compound & space group & case & method & specific surface energy [J/m^2] \\
\hline
Ca$_{2}$Al$_{2}$O$_{5}$ & Fmmm, no. 69 & (012) surface plane & ML-r2SCAN & 1.4 \\